crystal  method  remark  n-type Schottky barrier height [eV]
Pt3Pb/cadmium sulfide (10-10)  ML-r²SCAN with HSE06 band edges  this method failed a lab check  0.4